monoclinic zinc diarsenide, Mo on the As site / ML-r2SCAN with HSE06 band edges (remark: further charges may be stable) / (+/0) donor level above the valence band 0.19 eV
calcium monoaluminate-II, Pm on the Ca site / ML-r2SCAN with HSE06 band edges (remark: further charges may be stable; 4f levels left out) / (+/0) donor level above the valence band 5.88 eV
Ge7SnO16 (P1), H on O's site / ML-r2SCAN with HSE06 band edges (remark: further charges may be stable) / (+/0) donor level above the valence band 3.65 eV
tetragonal InNbO4 (indium orthoniobate) (P42/m), interstitial O / ML-HSE06 (remark: further charges may be stable) / (+/0) donor level above the valence band 1.34 eV
orthorhombic Ba5Sb4 (Cmce), Sn on the Sb site / ML-r2SCAN+rVV10 with HSE06 band edges (remark: further charges may be stable) / (+/0) donor level above the valence band 0.01 eV
cubic BaO (baria) (Fm-3m), interstitial Ba / ML-r2SCAN with HSE06 band edges (remark: further charges may be stable) / (+/0) donor level above the valence band 3.33 eV
Na3Tm2InSe6 (C2/m), Mn on In's site / ML-HSE06 (remark: further charges may be stable; 4f levels left out) / (+/0) donor level above the valence band 0.26 eV
hexagonal WSeS (tungsten sulfide selenide) (P-6m2), Br on the Se site / ML-DD-RSH-CAM (remark: further charges may be stable) / (+/0) donor level above the valence band 1.12 eV